A fitted model's guesses for possibly hypothetical materials (not first-principles results):

ML-DFT-r2SCAN gives orthorhombic Sr<sub>3</sub>Ti<sub>2</sub>O<sub>7</sub>(100) [Fmm2, #42] an ionisation energy of 4.05 eV.